Machine-learning estimates, not calculations

Calculations on SrHg(110) on a SrTiN₂(001) substrate with estimated r²SCAN+rVV10 (remark: this method failed a lab check: work of separation) yield a W_sep of 0.72 J/m².
Calculations on V₃Si(111) on a trigonal La₂O₃(0001) substrate with estimated r²SCAN+rVV10 (remark: this method failed a lab check: work of separation) yield a W_sep of 2.61 J/m².
Calculations on Cu₆Sn₅(001) on a CoPt(100) substrate with estimated r²SCAN+rVV10 yield a W_sep of 3.47 J/m².
Calculations on CaHCl(001) on a Na₂PtO₂(001) substrate with estimated r²SCAN+rVV10 yield a W_sep of 0.24 J/m².